Within ML-HSE06, orthorhombic LiAl3V2S8 (lithium aluminum vanadium sulfide) (space group No. 44) is found to have an estimated VBM–CBM gap of 1.7 eV.